Calculated results with some random noise added

4H-SiC in P6$_{3}$mc, gallium-titanium pair (Ga$_{\mathrm{Si}}$–Ti$_{\mathrm{Si}}$) by approximate DFT-HSE06 -> E$_{bind}$ for Ga$_{\mathrm{Si}}^{×}$ + Ti$_{\mathrm{Si}}^{×}$ ⇌ (Ga$_{\mathrm{Si}}$-Ti$_{\mathrm{Si}}$)$^{×}$ (positive if bound) 0.35 eV
diamond cubic Si, indium-fluorine pair (In$_{\mathrm{Si}}$–F$_{\mathrm{i}}$) by approximate DFT-HSE06 -> E$_{bind}$ for Fermi level at the conduction band minimum (positive if bound) 0.04 eV